Zn4GeAs2S3 (I-4m2, #119), migration of the As vacancy, ion charge: 1, path: the easiest | ML-r²SCAN on a learned potential's paths | migration barrier: 1.31 eV